Crystal, Symmetry, Case, Theory, Result
K₅Ge₂Se₅, #2, calculated at 300 K, ML-r2SCAN+rVV10, lattice thermal conductivity κ_l in the absence of isotopic disorder 0.57 W/m·K
Mg₄Zn₃Cd₃S₁₀, #119, -, ML-r2SCAN+rVV10, "isotopically pure average lattice thermal conductivity at 300 K (r2SCAN, BTE) 7.9 W/m·K"
Rb3BTe3, P21/c, at 300 K, ML-r2SCAN+rVV10, lattice thermal conductivity κ_l in the absence of isotopic disorder 0.314 W/m·K
Sr₂Ca₃Y₁₀Se₂₀, #2, temperature: 300, ML-r²SCAN, "isotopically pure average lattice thermal conductivity at 300 K (r2SCAN, BTE) 2.68 W/m·K"
Ba₃P₂VO₉, #12, calculated at 300 K, ML-r2SCAN+U, lattice thermal conductivity κ_l in the absence of isotopic disorder 2.24 W/m·K
MgAl₆Hg₂Ge₃As₁₂, #121, temperature: 300, ML-r²SCAN, "isotopically pure average lattice thermal conductivity at 300 K (r2SCAN, BTE) 5.3 W/m·K"
K2CdSnTe3S, Cm, at 300 K, ML-r2SCAN+rVV10, lattice thermal conductivity κ_l in the absence of isotopic disorder 0.68 W/m·K
FeSn(VO4)2, P21/m, at 300 K, ML-r2SCAN+U, lattice thermal conductivity κ_l in the absence of isotopic disorder 5.3 W/m·K